Estimated by a model fitted to DFT

Task: estimate the ML-estimated HSE06 result for a complex of substitutional strontium on the hafnium sublattice and zinc in place of one zirconium atom in Hf0.5Zr0.5O2 in hafnia's polar orthorhombic form, with Hf and Zr in alternate (001) planes.
Answer: binding energy (positive if they attract) (Sr_Hf(0) + Zn_Zr(-1) → Sr_Hf–Zn_Zr(-1)) 1.24 eV

Q: What does surrogate HSE06 give for Sc on Ga's site next to interstitial Ni in monoclinic Ga2O3?
A: The binding energy evaluated at the host's own trapped hole's level is 0.05 eV.

Task: estimate the surrogate HSE06 result for S on O's site next to interstitial C in α-quartz SiO2 (space group P3221) (remark: shallow levels aren't counted).
Answer: transition level above valence band (0/-1) 5.71 eV

Task: estimate the ML-estimated HSE06 result for one H atom in an interstitial position next to Mo on the Zr sublattice in monoclinic ZrO2 (remark: shallow levels aren't counted).
Answer: -1/-2 level relative to the VBM 4.74 eV

Task: estimate the ML-predicted HSE06 result for C_O with a neighbouring V_O with charge +2 in θ-Al2O3.
Answer: diffusion barrier 2.68 eV

Task: estimate the ML-HSE06 result for B on Ti's site next to Mg on Ti's site in anatase TiO2.
Answer: binding energy of the 0 complex 1.05 eV

Task: estimate the ML-estimated HSE06 result for a defect pair of substitutional vanadium on the silicon site and substitutional beryllium on the silicon site in 4H-silicon carbide (space group No. 186).
Answer: E_b for Be_{Si}[-2] + vanadium_{Si}[-1] ⇌ (Be_{Si}–vanadium_{Si})[-3] (positive if bound) -0.84 eV

Task: estimate the surrogate HSE06 result for W on the B sublattice next to one Mg atom in place of a host B atom in BN (space group F-43m).
Answer: reaction energy gain for Mg_B(-1) + W_B(0) → Mg_B–W_B(-1) 0.52 eV

Q: What does estimated HSE06 give for the Pt_Si-Be_i complex in silicon?
A: The energy gain upon Pt_Si(0) + Be_i(0) → Pt_Si–Be_i(0) is 1.22 eV.

Q: What does ML-predicted HSE06 give for W on Hf's site next to Zr on Hf's site in o-HfO2 (space group Pca21) (remark: shallow levels aren't counted)?
A: The -1/-3 ionization level above the VBM is 5.11 eV.

Q: What does surrogate HSE06 give for La at a site normally held by Ga with a vacancy left by a missing Ga atom as its nearest neighbour in InGaZnO4 (space group P2/m) (an ordered alloy) (remark: shallow levels aren't counted)?
A: The ε(-2/-3) referenced to the valence band edge is 1.89 eV.

Q: What does estimated HSE06 give for interstitial As diffusion in Si3N4 (space group P63/m) (β-phase, charge 0)?
A: The kinetic barrier to long-range diffusion is 0.29 eV.

Q: What does ML-HSE06 give for C on N's site next to interstitial Cu in Si2N2O (space group Cmc21)?
A: The pair binding energy for a Fermi level at the valence band's top is 0.3 eV.

Q: What does ML-r2SCAN give for interstitial Hf atoms with charge 0 in WS2 (bulk 2H)?
A: The long-range migration barrier is 1.51 eV.

Q: What does ML-predicted HSE06 give for migration of interstitial As in CaF2 (space group Fm-3m) (fluorite-type, charge +1)?
A: The migration energy is 1.24 eV.

Task: estimate the ML-HSE06 result for the Mn_Ge-Sn_Ge complex in zinc-blende SiGe (space group F-43m) (an ordered alloy).
Answer: Fermi-level-dependent binding energy at the conduction band's bottom 0.07 eV

Q: What does ML-HSE06 give for As on N's site next to Ni on Ga's site in hexagonal GaN?
A: The Fermi-level-dependent binding energy at the valence band's top is 1.34 eV.

Task: estimate the ML-estimated r2SCAN result for diffusing Nb interstitials carrying total charge +3 in hexagonal La2O3.
Answer: long-range migration barrier 1.78 eV

Task: estimate the ML-predicted r2SCAN result for interstitially diffusing Pd carrying total charge +1 in GaAs (space group F-43m) (zinc-blende).
Answer: migration barrier 0.3 eV

Q: What does surrogate HSE06 give for a complex of arsenic on the silicon site and hafnium on the zirconium site in zircon, ZrSiO4 (remark: shallow levels aren't counted)?
A: The ε(-2/-3) referenced to the valence band edge is 6.31 eV.

Task: estimate the estimated HSE06 result for K on interstitial sites with charge +1 in Cu2O (cuprite).
Answer: hopping barrier for long-range diffusion 0.23 eV

Task: estimate the ML-predicted HSE06 result for the 1NN complex of W on the Al sublattice with Be at a site normally held by Al in zinc-blende AlAs (remark: shallow levels aren't counted).
Answer: ε(+1/0) referenced to the valence band edge 0.9 eV

Q: What does ML-estimated HSE06 give for the Li_Al-Re_Al pair in wurtzite AlN?
A: The binding energy (positive if they attract) (Fermi level at the conduction band's bottom) is -0.75 eV.

Task: estimate the ML-predicted r2SCAN result for N_int(-1) in bixbyite Y2O3.
Answer: long-range migration barrier 1.44 eV

Q: What does ML-predicted r2SCAN give for substitutional Te on the O sublattice diffusing with a O vacancy in charge state 0 in SrTiO3 (tetragonal)?
A: The energy barrier for diffusion (excluding formation) is 2.42 eV.

Q: What does estimated HSE06 give for the Ni interstitial and the S_O substitutional defect on neighbouring sites in rhombohedral LaAlO3 (space group R-3c) (remark: shallow levels aren't counted)?
A: The transition level for +4/+2 relative to the VBM is 1.29 eV.

Q: What does ML-predicted HSE06 give for a complex of Br in place of one Te atom and Se on the Te site in zinc-blende CdTe (space group F-43m)?
A: The energy gain upon Br_Te(+1) + Se_Te(0) → Br_Te–Se_Te(+1) is 0.06 eV.

Q: What does surrogate HSE06 give for a complex of a N_O substitution and a Li_i interstitial in rutile SnO2 (space group P42/mnm) (remark: shallow levels aren't counted)?
A: The E_C − ε(+6/+5) is 2.5 eV.

Q: What does ML-HSE06 give for a nearest-neighbor pair of titanium at a tungsten site and niobium in place of one tungsten atom in bulk 2H-WSe2?
A: The binding energy associated with Nb_W(-1) + Ti_W(-1) → Nb_W–Ti_W(-2) is -0.53 eV.

Q: What does surrogate r2SCAN give for mobile interstitial Pt in charge state +2 in LiTaO3 (rhombohedral)?
A: The kinetic barrier to long-range diffusion is 2.18 eV.

Q: What does estimated HSE06 give for interstitial Cu with B substituting for Ge as its nearest neighbour in diamond-cubic Ge (space group Fd-3m)?
A: The binding energy at E_F = the conduction band's bottom is 0.39 eV.

Q: What does ML-predicted HSE06 give for Br in interstitial configuration, q = +3 in C (space group Fd-3m) (diamond-cubic)?
A: The long-range migration barrier is 5.05 eV.